Formula; Method; Remark; Result
Al0.8125Ga0.1875P/InP on InP(001); ML-HSE06+SOC; this method failed a lab check; valence band offset (Al0.8125Ga0.1875P relative to InP) -0.02 eV
Al0.75Ga0.25As0.5625P0.4375/In0.375Al0.625As0.5P0.5 on GaAs(001); ML-HSE06+SOC; this method failed a lab check; valence band offset (Al0.75Ga0.25As0.5625P0.4375 relative to In0.375Al0.625As0.5P0.5) -0.06 eV
In0.25Ga0.75As0.6875Sb0.3125/In0.1875Al0.625Ga0.1875As0.6875Sb0.3125 heterostructure on a (001) InP substrate; ML-HSE06+SOC; this method failed a lab check; valence band offset (In0.25Ga0.75As0.6875Sb0.3125 relative to In0.1875Al0.625Ga0.1875As0.6875Sb0.3125) 0.31 eV
Ge/InP heterostructure on a (001) InP substrate; ML-HSE06+SOC; this method failed a lab check; valence band offset (Ge relative to InP) 1.05 eV
AlGaN (75% Al)/MgO heterostructure on a (0001) Al0.35Ga0.65N substrate; ML-HSE06+SOC; this method failed a lab check; valence band offset (Al0.75Ga0.25N relative to MgO) 0.30 eV
AlGaAs (18.75% Al)/AlAsP (50% P) heterostructure on a (001) Ge substrate; ML-HSE06+SOC; this method failed a lab check; valence band offset (Al0.1875Ga0.8125As relative to AlAs0.5P0.5) 0.63 eV
GaAsSb (62.5% Sb)/GaAs heterostructure on a (001) InP substrate; ML-HSE06+SOC; this method failed a lab check; valence band offset (GaAs0.375Sb0.625 relative to GaAs) 0.34 eV
CdMgSe (93.75% Cd)/In0.5Al0.5As0.6875Sb0.3125 heterostructure on a (001) GaSb substrate; ML-HSE06+SOC; this method failed a lab check; valence band offset (Cd0.9375Mg0.0625Se relative to In0.5Al0.5As0.6875Sb0.3125) -0.99 eV
CdTe/InAlP (93.75% In) heterostructure on a (110) In0.25Al0.75P substrate; ML-HSE06+SOC; this method failed a lab check; valence band offset (CdTe relative to In0.9375Al0.0625P) 0.89 eV
GaAs0.25Sb0.75/Al0.75Ga0.25As0.0625Sb0.9375 on GaAs(001); ML-HSE06+SOC; this method failed a lab check; valence band offset (GaAs0.25Sb0.75 relative to Al0.75Ga0.25As0.0625Sb0.9375) 0.17 eV
Al0.4375Ga0.5625N/In0.0625Al0.9375N on Al0.5Ga0.5N(10−10); ML-HSE06+SOC; this method failed a lab check; valence band offset (Al0.4375Ga0.5625N relative to In0.0625Al0.9375N) 0.35 eV
Zn0.375Cd0.625Se/AlAs on GaAs(001); ML-HSE06+SOC; this method failed a lab check; valence band offset (Zn0.375Cd0.625Se relative to AlAs) -0.26 eV
GaAs0.375Sb0.625/In0.25Al0.75As on GaSb(001); ML-HSE06+SOC; this method failed a lab check; valence band offset (GaAs0.375Sb0.625 relative to In0.25Al0.75As) 0.65 eV
GaN/InGaN (6.25% In) heterostructure on a (0001) Al0.625Ga0.375N substrate; ML-HSE06+SOC; this method failed a lab check; valence band offset (GaN relative to In0.0625Ga0.9375N) -0.10 eV
In0.9375Ga0.0625As/In0.625Al0.375As on InP(001); ML-HSE06+SOC; this method failed a lab check; valence band offset (In0.9375Ga0.0625As relative to In0.625Al0.375As) 0.29 eV
AlSb/Cd0.375Mg0.625S0.875Te0.125 on InAs0.6875P0.3125(001); ML-HSE06+SOC; this method failed a lab check; valence band offset (AlSb relative to Cd0.375Mg0.625S0.875Te0.125) 1.67 eV